Estimates, from a fitted model

Columns: ML-estimated band gap [eV]; ML-estimated total thermal conductivity [W/m·K]; ML-estimated melting point [K]
Zn₀.₉₇Al₀.₀₃O: 3.4 24 2100
LaPr₆YSeO₁₁: 3.7 2.1 2200
rhenium(IV) bromide: 1.3 1.3 580
Al₈.₅₅Ga₀.₄₅AgTe₁₄: 1.7 1.4 1200
InCuSe₀.₂S₁.₈ [I4̄2d]: 1.4 3.4 1300
Cs₂AgScI₆: 2.7 0.37 920
TbHBr2: 4.6 2.9 1000
MgIrO₃: 0.50 7.5 1700